None of the values below was calculated or measured; each is a machine-learned estimate of what the named method would yield. Some random noise has been added.

The estimated HSE06 data give the pair dissociation energy (energy needed to split the neutral pair into isolated neutral defects) for the nearest-neighbour pair of Bi occupying one O site and S substituting for O in tetragonal SrTiO3 as 1.0 eV.
Method: estimated HSE06; property: association energy (energy released on pairing, with all species neutral); structure: the first-neighbour pair formed by Mg at a site normally held by Si and a vacancy in Si (Fd-3m); value: 2.6 eV.
For reference, the estimated r2SCAN separation energy per unit area (after relaxation, impurity kept on the side that minimizes the energy) for a film of Ag(111) on Ti-ended Ti2SC(0001) (211 MAX structure) with H at 3.2 atoms per nm² at the interface (remark: not checked against measurements) is 2.4 J/m2.
Note on Sn(100) on Ni2B(101) (CuAl2 structure) with a sheet density of 1.4e15 F atoms per cm² trapped beneath the film (remark: this method has passed no lab check, and failed one on pairs that react): impurity-modified work of separation with estimated r2SCAN+rVV10 is 1.19 J/m².
The estimated r2SCAN prediction for the work of adhesion (energy per area to part the interface into relaxed surfaces, leaving the impurity where the energy is lower) of RuAl(110) bonded to polar orthorhombic hafnia-type HfO2(210) with H at a coverage of 0.83 ML in between (remark: not checked against measurements) is 0.7 J/m².
